# Learned estimates of DFT results

ML-hybrid DFT (HSE06) predicts that Rh₉SiGe₂ (space group P3̄1m, No. 162) has an estimated band-gap energy of 0.00 eV.

ML-hybrid DFT (HSE06) gives AlGaCu₂Ge₂P₆ (space group Cmm2, No. 35) an estimated band-gap energy of 0.00 eV.

ML-hybrid DFT (HSE06) predicts that (BaO)F·3HF (space group R3, No. 146) has an estimated band-gap energy of 7.99 eV.

ML-hybrid DFT (HSE06) predicts that C₃₆F₂₈N₂NiO₂ (space group P1̄, No. 2) has an estimated band-gap energy of 2.40 eV.

ML-hybrid DFT (HSE06) predicts that Mg3Te4O11 (space group P-1) has an estimated band-gap energy of 4.35 eV.

ML-hybrid DFT (HSE06) predicts that TcBI₂F₅ (space group I4̄2m, No. 121) has an estimated band-gap energy of 1.97 eV.

ML-DD-r2SCANH with spin-orbit coupling gives K10Rb2VPb5Sn3S4 (space group P1) an estimated band-gap energy of 1.14 eV.

ML-hybrid DFT (HSE06) predicts that Sr₂La₈SnSi₅O₂₆ (space group P1, No. 1) has an estimated band-gap energy of 5.97 eV.

ML-hybrid DFT (HSE06) gives Be4ZnSe5 (space group P21) an estimated band-gap energy of 3.97 eV.

ML-hybrid DFT (HSE06) predicts that Ge₂Nb₂N₅ (space group P3̄m1, No. 164) has an estimated band-gap energy of 0.00 eV.

ML-hybrid DFT (HSE06) predicts that ScCo₂NiW₃O₁₃ (space group P4/mmm, No. 123) has an estimated band-gap energy of 1.96 eV.

ML-hybrid DFT (HSE06) predicts that BaV₃Sn₂O₉F₃ (space group P2₁, No. 4) has an estimated band-gap energy of 2.77 eV.